Estimated by a model fitted to DFT

{"compound": "h-BN", "system": "interstitial Be next to interstitial Cl", "method": "surrogate HSE06", "remark": "shallow levels aren't counted", "+1/-1 thermodynamic level below the CBM [eV]": 0.97}
{"compound": "HfZrO4", "space_group": "Pc", "system": "In_Hf-V_Hf pair, an ordered alloy", "method": "ML-predicted HSE06", "binding energy of the neutral pair [eV]": 0.82}
{"compound": "rutile GeO2", "system": "complex of tellurium on the oxygen site and a potassium atom at an interstitial site", "method": "ML-HSE06", "binding energy (positive if they attract) (Fermi level at the conduction band's bottom) [eV]": 0.24}
{"compound": "3C-SiC", "space_group": "F-43m", "system": "Be-on-Si substitution adjacent to the Pt-on-C substitution", "method": "ML-estimated HSE06", "remark": "shallow levels aren't counted", "0/-1 ionization level above the VBM [eV]": 1.85}
{"compound": "Cu2O", "space_group": "Pn-3m", "system": "Pt on interstitial sites in the +2 charge state, cuprite", "method": "surrogate HSE06", "migration enthalpy [eV]": 0.98}
{"compound": "BeO", "space_group": "P63mc", "system": "As_Be bound to a nearest-neighbour Be vacancy in charge state +1, wurtzite", "method": "ML-HSE06", "rate-limiting migration barrier [eV]": 3.17}
{"compound": "HfO2", "space_group": "Pca21", "system": "Li at a site normally held by Hf with the Cd-on-Hf substitution as its nearest neighbour", "method": "ML-predicted HSE06", "binding energy (positive if they attract) (Cd_Hf(0) + Li_Hf(0) → Cd_Hf–Li_Hf(0)) [eV]": 1.19}
{"compound": "SiGe, ordered as zinc blende (the real alloy is random)", "system": "substitutional Pd on the Ge site and F on the Ge sublattice on neighbouring sites", "method": "ML-estimated HSE06", "remark": "shallow levels aren't counted", "(+2/+1) level measured from the valence band maximum [eV]": 0.04}
{"compound": "α-Al2O3", "system": "single Na interstitial immediately neighbouring the Hf-on-Al substitution", "method": "ML-estimated HSE06", "fixed-charge binding energy for Hf_Al(-2) + Na_i(+1) → Hf_Al–Na_i(-1) [eV]": 2.05}
{"compound": "diamond (C)", "system": "pair made of the vanadium interstitial and a substitutional N impurity", "method": "surrogate HSE06", "binding energy (positive if they attract) (N_C(0) + vanadium_i(+1) → N_C–vanadium_i(+1)) [eV]": 3.05}
{"compound": "AlAs", "system": "interstitial Au with charge +1, zinc-blende", "method": "ML-r2SCAN", "hopping barrier for long-range diffusion [eV]": 0.42}
{"compound": "InGaZnO4", "space_group": "P2/m", "system": "complex of one Li atom in an interstitial position and Co at an interstitial site at nearest-neighbour separation, an ordered alloy", "method": "ML-estimated HSE06", "energy lowering upon pairing, Co_i(+2) + Li_i(+1) → Co_i–Li_i(+3) [eV]": -0.59}
{"compound": "β-Ga2O3", "system": "Zn atom occupying a Ga site next to a Be_i interstitial", "method": "ML-predicted HSE06", "binding energy of the neutral pair [eV]": 4.28}
{"compound": "α-quartz SiO2", "space_group": "P3221", "system": "K-on-Si substitution immediately neighbouring substitutional Fe on the Si site", "method": "estimated HSE06", "binding energy (positive if they attract) (Fe_Si(-1) + K_Si(-1) → Fe_Si–K_Si(-2)) [eV]": 0.77}
{"compound": "silicon", "system": "Se_Si-Mn_i pair", "method": "ML-HSE06", "remark": "shallow levels aren't counted", "thermodynamic charge transition level (+1/0) from the valence band [eV]": 1.05}
{"compound": "zircon, ZrSiO4", "system": "substitutional La on the Si sublattice paired with a C interstitial", "method": "ML-predicted HSE06", "remark": "shallow levels aren't counted", "(+1/0) level measured from the valence band maximum [eV]": 3.25}
{"compound": "ZnTe", "space_group": "F-43m", "system": "0 state of Si_i, zinc-blende", "method": "surrogate HSE06", "rate-limiting migration barrier [eV]": 0.62}
{"compound": "SnO", "space_group": "P4/nmm", "system": "Pd on interstitial sites in the +2 charge state, tetragonal", "method": "ML-predicted r2SCAN", "long-range migration barrier [eV]": 0.83}
{"compound": "bulk 2H-MoS2", "system": "complex of a single Sn atom replacing Mo and Li occupying one Mo site at nearest-neighbour separation", "method": "surrogate HSE06", "binding energy of the -1 complex [eV]": 0.87}
{"compound": "rock-salt MgO", "system": "mobile interstitial B in charge state +1", "method": "estimated HSE06", "migration barrier [eV]": 2.15}
{"compound": "wurtzite GaN", "system": "substitutional selenium on the nitrogen sublattice beside a phosphorus atom occupying a nitrogen site", "method": "ML-estimated HSE06", "binding energy (positive if they attract) (P_N(+1) + Se_N(+1) → P_N–Se_N(+2)) [eV]": -0.15}
{"compound": "bixbyite Y2O3", "system": "nearest-neighbour configuration of Na occupying one Y site and Ca occupying one Y site", "method": "estimated HSE06", "association energy for Ca_Y(-1) + Na_Y(0) → Ca_Y–Na_Y(-1) [eV]": 0.6}
{"compound": "rock-salt TiN", "system": "interstitially diffusing He", "method": "surrogate r2SCAN", "long-range migration barrier [eV]": 0.82}
{"compound": "wurtzite AlN", "system": "Ga on Al's site next to Sn on Al's site", "method": "ML-estimated HSE06", "charge-neutral pair binding energy [eV]": 0.01}
{"compound": "CaF2", "space_group": "Fm-3m", "system": "nearest-neighbour pair of a vacancy on the Ca sublattice and substitutional Zr on the Ca site", "method": "ML-estimated HSE06", "binding energy (positive if they attract) (Zr_Ca(0) + v_Ca(-2) → Zr_Ca–v_Ca(-2)) [eV]": 0.23}
{"compound": "WSe2", "system": "+2 state of the Fe interstitial, bulk 2H", "method": "surrogate r2SCAN", "hopping barrier for long-range diffusion [eV]": 0.99}
{"compound": "2H-WS2", "space_group": "P63/mmc", "system": "first-neighbour pair formed by interstitial H and a single Mn interstitial", "method": "estimated HSE06", "binding energy (positive if they attract) (Fermi level at mid-gap) [eV]": 1.3}
{"compound": "Ge", "system": "substitutional Sb dopant complexed with a substitutional vanadium dopant", "method": "ML-HSE06 hybrid DFT", "remark": "shallow levels aren't counted", "transition level ε(2+/0) measured from the VBM [eV]": 0.03}
{"compound": "cubic Sc2O3", "space_group": "Ia-3", "system": "nearest-neighbour pair of the F-on-O substitution and the Mn interstitial", "method": "ML-estimated HSE06", "remark": "shallow levels aren't counted", "transition level for +2/+1 relative to the VBM [eV]": 3.51}
{"compound": "zincite (ZnO)", "system": "K at a Zn site next to Si replacing an O atom", "method": "ML-estimated HSE06", "binding energy (positive if they attract) (K_Zn(-1) + Si_O(+4) → K_Zn–Si_O(+3)) [eV]": 3.55}
{"compound": "zinc-blende GaAs", "system": "Zn on Ga's site next to interstitial C", "method": "surrogate HSE06", "remark": "shallow levels aren't counted", "ε(+1/0) above the valence band maximum [eV]": 0.43}
{"compound": "rutile SnO2", "space_group": "P42/mnm", "system": "S in place of one O atom next to Te on the O site", "method": "estimated HSE06", "remark": "shallow levels aren't counted", "transition level for +2/0 relative to the VBM [eV]": 1.64}